ML-r2SCAN predicts that a (101)-oriented SrTe₄O₉ surface (space group C2/c, monoclinic) has an ionization potential (IP) of 6.16 eV.
ML-r2SCAN+rVV10 predicts that a bilayer of LuOCl (remark: this method failed a lab check) has a work of adhesion (W_ad) of 0.295 J/m².
an ML model of the study of adsorption in HSE06+D4 (starting from r2SCAN's structures) gives the (51-2) surface of Li3Co2GaO6 (space group C2/m) a HSE06-D4 adsorption energy of CO of -1.47 eV.
ML-HSE06 + SOC gives AlAs0.5625P0.4375/Al0.0625Ga0.9375As0.9375P0.0625 on InAs(001) (remark: this method failed a lab check) a conduction-band offset (Al₀.₀₆₂₅Ga₀.₉₃₇₅As₀.₉₃₇₅P₀.₀₆₂₅ minus AlAs₀.₅₆₂₅P₀.₄₃₇₅) of -0.25 eV.